{"formula": "triclinic Cu2MgN2O8", "sg": "#1", "case": "at T = 300 K", "xc": "ML-DFT-r2SCAN", "frequency below which heat is carried (50%) [cm-1]": 57}
{"formula": "cubic manganese orthosilicate (Mn2SiO4)", "sg": "#227", "case": "at T = 300 K", "xc": "ML-r²SCAN+U", "frequency below which heat is carried (50%) [cm-1]": 81}
{"formula": "rhombohedral ULi12N6", "sg": "#148", "case": "at T = 300 K", "xc": "ML-DFT-r2SCAN", "frequency below which heat is carried (50%) [cm-1]": 67}
{"formula": "monoclinic Zn3S2Se", "sg": "#9", "case": "at T = 300 K", "xc": "ML-r²SCAN+rVV10", "frequency below which heat is carried (50%) [cm-1]": 43}
{"formula": "monoclinic Ti8Gd8BaSb2O32", "sg": "#4", "case": "at T = 300 K", "xc": "ML-r²SCAN+U", "frequency below which heat is carried (50%) [cm-1]": 45}
{"formula": "ZnNi3O8", "sg": "Iba2", "case": "at 300 K", "xc": "ML-r²SCAN+U", "frequency below which heat is carried (50%) [cm-1]": 70}
{"formula": "orthorhombic ZrSc2O5", "sg": "#62", "case": "at T = 300 K", "xc": "ML-DFT-r2SCAN", "frequency below which heat is carried (50%) [cm-1]": 85}
{"formula": "trigonal BaHfP2O8", "sg": "#147", "case": "at T = 300 K", "xc": "ML-DFT-r2SCAN", "frequency below which heat is carried (50%) [cm-1]": 69}
{"formula": "tetragonal BeCu4S5", "sg": "#119", "case": "at T = 300 K", "xc": "ML-DFT-r2SCAN", "frequency below which heat is carried (50%) [cm-1]": 47}
{"formula": "Hf2TiO6", "sg": "Pbcn", "case": "at 300 K", "xc": "ML-r²SCAN+rVV10", "frequency below which heat is carried (50%) [cm-1]": 58}
{"formula": "triclinic Ba3BO7", "sg": "#2", "case": "at T = 300 K", "xc": "ML-DFT-r2SCAN", "frequency below which heat is carried (50%) [cm-1]": 39}
{"formula": "orthorhombic VSc4NO7", "sg": "#62", "case": "at T = 300 K", "xc": "ML-DFT-r2SCAN", "frequency below which heat is carried (50%) [cm-1]": 83}